These calculated values have been blurred a little, so none is exact.

For the complex binding energy (energy cost of separating the pair) for neutral defects for a gallium dopant on a zirconium site next to a scandium dopant on a zirconium site (Ga$_{Zr}$–Sc$_{Zr}$) in monoclinic zirconia (P2$_1$/c) (remark: the host may rearrange around Ga_Zr–Sc_Zr(0)), the approximate HSE06 value is 1.95 eV.
Within the approximate HSE06 approximation, the complex binding energy (energy cost of separating the pair) for neutral defects for a carbon dopant on an oxygen site next to a nitrogen dopant on an oxygen site (C$_{O}$–N$_{O}$) in monoclinic ordered Hf$_{0.5}$Zr$_{0.5}$O$_2$ (Pc, ordered alloy phase) (remark: a level of C_O–N_O may be missing) takes the value about 2.6 eV.
Based on approximate HSE06, the complex binding energy (energy cost of separating the pair) for neutral defects for a nitrogen dopant on a carbon site next to a scandium dopant on a silicon site (N$_{C}$–Sc$_{Si}$) in 4H-silicon carbide is estimated at about 4.0 eV.
Within the approximate HSE06 approximation, the complex binding energy (energy cost of separating the pair) for neutral defects for a germanium dopant on a silicon site next to the silicon vacancy (Ge$_{Si}$–V$_{Si}$) in β-silicon nitride (remark: Ge_Si–v_Si can rearrange into a lower defect; v_Si can rearrange into a lower defect) takes the value 0.18 eV.
Question: For a nitrogen dopant on an oxygen site next to a tantalum dopant on a hafnium site (N$_{O}$–Ta$_{Hf}$) in ferroelectric orthorhombic hafnium oxide, what is the complex binding energy (energy cost of separating the pair) for neutral defects in approximate HSE06? Answer: 3.38 eV.
Entry for a beryllium dopant on a gallium site next to a silicon dopant on an arsenic site (Be$_{Ga}$–Si$_{As}$) in zinc-blende gallium arsenide (F$\bar{4}$3m): approximate HSE06 complex binding energy (energy cost of separating the pair) for neutral defects = about -0.01 eV.
The approximate HSE06 value of the complex binding energy (energy cost of separating the pair) for neutral defects for C on Ga's site next to Li on Ga's site in wurtzite GaN (P63mc) is 3.8 eV.
If approximate HSE06 is used for a magnesium dopant on a silicon site next to a titanium dopant on a silicon site (Mg$_{Si}$–Ti$_{Si}$) in 4H-silicon carbide, the resulting complex binding energy (energy cost of separating the pair) for neutral defects is about 0.40 eV.
